Machine-learning estimates for real and hypothetical materials (not calculations)

When RuSmSbO in P4/nmm is calculated with ML-r²SCAN (remark: without LO-TO splitting), the highest Γ-point phonon frequency is 461 1/cm. We ran ML-r²SCAN on MgGa₂Te₄ (magnesium gallium telluride) in Pc (remark: without LO-TO splitting) and found that its highest Γ-point phonon frequency is 264 1/cm. We ran ML-r²SCAN on FS in Pnma (remark: without LO-TO splitting) and found that its highest Γ-point phonon frequency is 736 1/cm. When NpV2RhO6 in P21/c is calculated with ML-r²SCAN (remark: without LO-TO splitting), the highest Γ-point phonon frequency is 647 1/cm. When TaYPbSrO₆ in P4₂/n is calculated with ML-r²SCANh (remark: without LO-TO splitting), the highest Γ-point phonon frequency is 831 1/cm. We ran ML-r²SCAN on As₃TeH₅ in P4/mbm (remark: without LO-TO splitting) and found that its highest Γ-point phonon frequency is 2105 1/cm. We ran ML-r²SCANh on ZnSiAsP in I2₁2₁2₁ (remark: without LO-TO splitting) and found that its highest Γ-point phonon frequency is 473 1/cm. We ran ML-r²SCAN+U on Sc3WO6 in P212121 (remark: without LO-TO splitting) and found that its highest Γ-point phonon frequency is 702 1/cm.